Estimates for ideal, clean interfaces

TiAl-terminated Ti₃AlC(111) with a Sc(0001) overlayer by surrogate r2SCAN+rVV10 (remark: this method has passed no lab check, and failed one on pairs that react) → work of separation (WoS) 3.31 J/m2